Surrogate-model predictions

ML-predicted r2SCAN+rVV10 gives BaTiO3(100) (Amm2)/BiOCl(001) (P4/nmm) a work of separation of 0.58 J/m².
ML-predicted r2SCAN+rVV10 predicts that P6/mmm AlB2(10-12) on R-3m LaCuO2(01-12) (remark: this method failed a lab check: work of separation) has a work of separation of 1.74 J/m².
ML-predicted r2SCAN+rVV10 predicts that P-6m2 ZrTe(11-20) on P63/mmc Zr2InN(0001) has a work of separation of 2.51 J/m².
ML-predicted r2SCAN+rVV10 gives Fe3C(010) (Pnma)/Cr3C(001) (Pnma) a work of separation of 5.29 J/m².
ML-predicted r2SCAN+rVV10 gives I41md NbAs(001) on R-3m PtCoO2(11-20) a work of separation of 4.6 J/m².
ML-predicted r2SCAN+rVV10 gives AgCd2GaS4(010) (Pmn21)/LaAsTe(101) (Pnma) a work of separation of 0.84 J/m².
ML-predicted r2SCAN+rVV10 predicts that Zr2Se(010) (Pnnm)/Sr(0001) (P63/mmc) has a work of separation of 1.52 J/m².
ML-predicted r2SCAN+rVV10 predicts that Nb5B6(010) (Cmmm)/MoS2(0001) (P63/mmc) (remark: this method failed a lab check: work of separation) has a work of separation of 1.78 J/m².
ML-predicted r2SCAN+rVV10 gives WC(10-10) (P-6m2)/PrB6(111) (Pm-3m) a work of separation of 3.01 J/m².
ML-predicted r2SCAN+rVV10 gives NdPt2(110) (Fd-3m)/Li(110) (Im-3m) a work of separation of 2.37 J/m².
ML-predicted r2SCAN+rVV10 gives MoN(10-10) (P63mc)/Mg3NF3(100) (Pm-3m) (remark: this method failed a lab check: work of separation) a work of separation of 1.8 J/m².
ML-predicted r2SCAN+rVV10 predicts that Pd(001) deposited on CaO(110) (remark: this method failed a lab check: a work of adhesion's change between two substrates) has a work of separation of 1.7 J/m².
ML-predicted r2SCAN+rVV10 gives Be(0001) deposited on HfSi2(111) (remark: this method has passed no lab check, and failed one on pairs that react) a work of separation of 2.23 J/m².
ML-predicted r2SCAN+rVV10 predicts that ZrGeTe4(010) (Cmc21)/Sb2Se3(100) (Pnma) has a work of separation of 0.32 J/m².
ML-predicted r2SCAN+rVV10 gives CuAu(101) on NbSi2(0001) (C40 structure) (remark: this method has passed no lab check, and failed one on pairs that react) a work of separation of 3.03 J/m².
ML-predicted r2SCAN+rVV10 predicts that Os(0001) (P63/mmc)/Bi3Se4(0001) (R-3m) has a work of separation of 2.3 J/m².
ML-predicted r2SCAN+rVV10 gives TiAl(001) (P4/mmm)/VB2(10-12) (P6/mmm) a work of separation of 5.59 J/m².
ML-predicted r2SCAN+rVV10 gives TbHg(110) (Pm-3m)/PtGeSe(100) (Pca21) (remark: this method failed a lab check: work of separation) a work of separation of 2.27 J/m².
ML-predicted r2SCAN+rVV10 predicts that F-43m CdTe(110) on P-43m Cu3TaTe4(110) has a work of separation of 0.43 J/m².
ML-predicted r2SCAN+rVV10 predicts that FePd(001) (P4/mmm)/SrN6(001) (Fddd) (remark: this method failed a lab check: work of separation) has a work of separation of 1.98 J/m².
ML-predicted r2SCAN+rVV10 predicts that Pb(111) deposited on C-terminated Ti3AlC(001) (remark: this method has passed no lab check, and failed one on pairs that react) has a work of separation of 1.65 J/m².
ML-predicted r2SCAN+rVV10 predicts that P-6m2 NbN(10-12) on Pm-3m TbZn(100) has a work of separation of 4.06 J/m².
ML-predicted r2SCAN+rVV10 predicts that Fm-3m PtSn2(111) on Pm-3m ZrRu(110) has a work of separation of 2.44 J/m².
ML-predicted r2SCAN+rVV10 predicts that P21/m NbSe3(10-1) on P6/mmm Li3N(10-10) (remark: this method failed a lab check: work of separation) has a work of separation of 0.55 J/m².